Task: estimate the ML model of a learned potential result for amorphous Si60Ta40 oxynitride with 32% N.
Answer: density 4.73 g/cm³

Task: estimate the ML model of a learned potential result for Si18Sb24Te58 glass (at.%).
Answer: density 5.05 g/cm³

Q: What does an ML model of a learned potential give for amorphous As68Y32 oxide?
A: The density is 4.15 g/cm³.

Q: What does an ML model of a learned potential give for As16S84 glass (at.%)?
A: The density is 2.35 g/cm³.

Q: What does an ML model of a learned potential give for Y0.61Si0.26La0.13O1.38N0.17 glass?
A: The density is 4.78 g/cm³.

Q: What does an ML model of a learned potential give for amorphous Si75Ti25 oxynitride with 28% N?
A: The density is 2.81 g/cm³.

Q: What does an ML model of a learned potential give for amorphous As39Ga8Se42Te11?
A: The density is 4.58 g/cm³.

Q: What does an ML model of a learned potential give for Si16As15Se69 glass (at.%)?
A: The density is 3.62 g/cm³.

Q: What does an ML model of a learned potential give for Ta0.56Si0.36Sc0.08O1.57N0.44 glass?
A: The density is 5.53 g/cm³.

Task: estimate the ML model of a learned potential result for Ge29Sb15Te46S10 glass (at.%).
Answer: density 5.35 g/cm³

Task: estimate the ML model of a learned potential result for Mg0.5Si0.4Ta0.1O1.19N0.24 glass.
Answer: density 3.53 g/cm³

Q: What does an ML model of a learned potential give for Si0.66La0.29Al0.05O1.2N0.42 glass?
A: The density is 3.90 g/cm³.

Q: What does an ML model of a learned potential give for amorphous S57Te43?
A: The density is 4.12 g/cm³.

Q: What does an ML model of a learned potential give for (SiO2)0.561(SrO)0.296(Ta2O5)0.058(TiO2)0.085 glass?
A: The density is 3.67 g/cm³.

Task: estimate the ML model of a learned potential result for amorphous Ga0.5Al0.44Ti0.06O1.53.
Answer: density 3.73 g/cm³

Task: estimate the ML model of a learned potential result for amorphous Ga23Si16As61.
Answer: density 4.40 g/cm³

Task: estimate the ML model of a learned potential result for amorphous Al74La26 oxynitride with 37% N.
Answer: density 4.18 g/cm³

Task: estimate the ML model of a learned potential result for (MgO)0.472(Al2O3)0.161(SiO2)0.286(Ta2O5)0.081 glass.
Answer: density 3.70 g/cm³

Q: What does an ML model of a learned potential give for Ge26Si12Te42Se20 glass (at.%)?
A: The density is 4.59 g/cm³.

Q: What does an ML model of a learned potential give for Ge23Si9Te47S21 glass (at.%)?
A: The density is 4.32 g/cm³.

Task: estimate the ML model of a learned potential result for amorphous Ga18Si10Se72.
Answer: density 4.01 g/cm³

Q: What does an ML model of a learned potential give for (MgO)0.691(Al2O3)0.212(GeO2)0.097 glass?
A: The density is 3.02 g/cm³.

Task: estimate the ML model of a learned potential result for Si19As27Te9Se45 glass (at.%).
Answer: density 3.75 g/cm³

Task: estimate the ML model of a learned potential result for Si0.96Ti0.04O1.61N0.26 glass.
Answer: density 2.36 g/cm³

Task: estimate the ML model of a learned potential result for amorphous Si97La3 oxynitride with 15% N.
Answer: density 2.51 g/cm³

Q: What does an ML model of a learned potential give for Ge39As9Te52 glass (at.%)?
A: The density is 5.31 g/cm³.

Q: What does an ML model of a learned potential give for Ge22Te30Se18S30 glass (at.%)?
A: The density is 3.99 g/cm³.

Q: What does an ML model of a learned potential give for amorphous Si87Y7Ti6 oxynitride with 30% N?
A: The density is 2.77 g/cm³.

Q: What does an ML model of a learned potential give for Ta0.59Si0.41O1.73N0.38 glass?
A: The density is 5.31 g/cm³.

Q: What does an ML model of a learned potential give for Si0.52Al0.39Sc0.09O1.24N0.35 glass?
A: The density is 2.77 g/cm³.

Task: estimate the ML model of a learned potential result for Ga4Si9As42Te39S6 glass (at.%).
Answer: density 4.74 g/cm³

Q: What does an ML model of a learned potential give for Al0.55Si0.38Sr0.07O1.37N0.19 glass?
A: The density is 2.85 g/cm³.